Estimated by a model fitted to DFT

the hexagonal Mo2GaC (10-12)/3C-Ag (110) interface was studied in ML-estimated r2SCAN+rVV10, where its work of separation equals 2.16 J/m².

Within ML-estimated r2SCAN+rVV10, the cubic ZrN (100)/orthorhombic Te2SO7 (010) interface (remark: this method failed a lab check: work of separation) is found to have a work of separation of 1.27 J/m².

Within ML-estimated r2SCAN+rVV10, the half-Heusler DyNiSb (100)/B3 AlSb (100) interface is found to have a work of separation of 2.27 J/m².

the cubic CoSi2 (111)/hexagonal K3P (10-10) interface was studied in ML-estimated r2SCAN+rVV10 (remark: this method failed a lab check: work of separation), where its work of separation equals 0.83 J/m².